Machine-learning estimates, not calculations

compound, method, work of separation W_sep [J/m2]
CuPN2(110)/SnSb2Te4(0001) interface, surrogate r²SCAN+rVV10, 0.51